ML estimates for real and hypothetical materials:

Q: What does ML-r2SCAN+rVV10 with HSE06 band edges give for monolayer WSSe (S side down) on NbN(100) (remark: this method failed a lab check)?
A: The electron barrier is 0.3 eV.

Task: estimate the ML-HSE result for Pd on K's site in K2PdSi5S12 (P4/mbm) (remark: further charges may be stable).
Answer: transition level above valence band (+1/0) 0.6 eV

Task: estimate the ML-r²SCAN result for the (Cu_Cd + Cd_Cu) defect complex in wurtz-stannite CdCu₂SiSe₄ (charge: 0).
Answer: energy to exchange two nearby atoms 0.3 eV

Task: estimate the ML-HSE06+D3 result for monoclinic ScBr₂I (C2/m, monoclinic).
Answer: estimated band gap 3.4 eV

Task: estimate the ML-r²SCAN result for the (21-31) surface of KAsO2NH (R-3).
Answer: ionization energy 5.6 eV

Task: estimate the ML-r2SCAN with HSE06 band edges result for NiAs2 on InAlAs2(001) (remark: this method failed a lab check).
Answer: electron barrier 0.7 eV

Q: What does ML-HSE give for tetragonal FeCa₂AsN (P4/mmm, tetragonal)?
A: The estimated band gap is 0.1 eV.

Task: estimate the ML-r²SCAN result for rhombohedral Sc₃Cd₂Ag₄ (R3m, rhombohedral).
Answer: bulk modulus 85 GPa